Output of a DFT surrogate for known or invented materials (not simulated directly):

[ML-HSE06] InAlAs2 (P-4m2), C on As's site (remark: further charges may be stable): transition level above valence band (0/-1) = 0.04 eV
[ML-r²SCAN with HSE06 band edges] tetragonal Li₈N₂S (I4₁md), missing Li atom (V_Li) (remark: further charges may be stable): transition level above valence band (0/-1) = 0.70 eV